Machine-learning estimates, not calculations

- NbRh3(110)/YCrO3(100): surrogate r²SCAN+rVV10 (remark: this method failed a lab check: work of separation) work of separation 2.92 J/m^2
- Immm Nb3B4(001) on Pm-3n Nb3Te(110): surrogate r²SCAN+rVV10 work of separation 4.95 J/m^2
- Co(0001) coating on MgB-ended MgB2(10−14): surrogate r²SCAN+rVV10 (remark: this method has passed no lab check, and failed one on pairs that react) work of separation 3.16 J/m^2
- Pm-3m TaIr3(100) on P63/mmc PtSn(10-11): surrogate r²SCAN+rVV10 work of separation 3.93 J/m^2
- CoAl(110)/SnF3(110): surrogate r²SCAN+rVV10 (remark: this method failed a lab check: work of separation) work of separation 1.82 J/m^2
- Mg3Nb6O11(0001)/Al5C3N(0001): surrogate r²SCAN+rVV10 work of separation 1.28 J/m^2
- Im-3m W(110) on I-42d CaGeN2(100): surrogate r²SCAN+rVV10 (remark: this method failed a lab check: work of separation) work of separation 4.16 J/m^2
- I-42d CuInTe2(103) on Pna21 ZnCl2(100): surrogate r²SCAN+rVV10 work of separation 0.49 J/m^2
- Im-3m V(100) on P-4m2 CdZnTe2(100) [zincblende (110)]: surrogate r²SCAN+rVV10 (remark: this method failed a lab check: work of separation) work of separation 1.74 J/m^2
- Ni3Si(100)/Ti9Se2(010): surrogate r²SCAN+rVV10 work of separation 3.91 J/m^2
- Pm-3m ZrRu(100) on P63/mmc Ta4AlC3(0001): surrogate r²SCAN+rVV10 work of separation 5.29 J/m^2
- SrP(10-10)/ZnGa2O4(110): surrogate r²SCAN+rVV10 work of separation 1.93 J/m^2
- Ni3Si(111)/PdTe2(0001): surrogate r²SCAN+rVV10 work of separation 1.78 J/m^2
- Pm-3m KMgH3(100) on I-4 Cu2ZnGeTe4(001): surrogate r²SCAN+rVV10 work of separation 0.63 J/m^2
- W2C(010)/ZnV2O6(001): surrogate r²SCAN+rVV10 (remark: this method failed a lab check: work of separation) work of separation 2.39 J/m^2
- ScF3(110)/tetragonal BaTiO3(100): surrogate r²SCAN+rVV10 work of separation 0.69 J/m^2
- hexagonal La(0001)/LaH2(110): surrogate r²SCAN+rVV10 work of separation 1.52 J/m^2
- Fm-3m RbCl(110) on I4mm BaSrTi2O6(100) [perovskite (110)]: surrogate r²SCAN+rVV10 work of separation 0.48 J/m^2
- Rh(001) on MoSi2(001) (molybdenum disilicide structure): surrogate r²SCAN+rVV10 (remark: this method has passed no lab check, and failed one on pairs that react) work of separation 5.53 J/m^2
- NbPd3(001)/Pd20Te7(01-12): surrogate r²SCAN+rVV10 work of separation 3.82 J/m^2
- Pd(001) coating on N-ended ε-TaN-structured TaN(11−21): surrogate r²SCAN+rVV10 (remark: this method has passed no lab check, and failed one on pairs that react) work of separation 3.31 J/m^2
- Pn-3m Cu2O(110) on R-3m Sr2NBr(10-14): surrogate r²SCAN+rVV10 work of separation 1.61 J/m^2
- R3m MoS2(0001) on F-43m CdS(111)A: surrogate r²SCAN+rVV10 work of separation 0.34 J/m^2
- Tc(0001)/PtSe2(0001): surrogate r²SCAN+rVV10 work of separation 1.88 J/m^2
- P6/mmm LaGa2(10-11) on Fm-3m VN(100): surrogate r²SCAN+rVV10 work of separation 1.63 J/m^2
- MnAl(001)/SrTl(110): surrogate r²SCAN+rVV10 work of separation 1.82 J/m^2
- CaS(100)/KNdTe2(10-11): surrogate r²SCAN+rVV10 work of separation 0.27 J/m^2
- Ti2GaC(10-10)/Er(0001): surrogate r²SCAN+rVV10 work of separation 2.49 J/m^2
- Ga2AsP(100) [zincblende (110)]/NdGaO3(001): surrogate r²SCAN+rVV10 work of separation 1.51 J/m^2
- Au(001) coating on LiGaO2(100): surrogate r²SCAN+rVV10 (remark: this method failed a lab check: a work of adhesion's change between two substrates) work of separation 1.37 J/m^2
- Ni(100)/ZnAl2S4(100): surrogate r²SCAN+rVV10 (remark: this method failed a lab check: work of separation) work of separation 2.58 J/m^2
- tetragonal YSi2(101)/SrMg2As2(0001): surrogate r²SCAN+rVV10 (remark: this method failed a lab check: work of separation) work of separation 1.13 J/m^2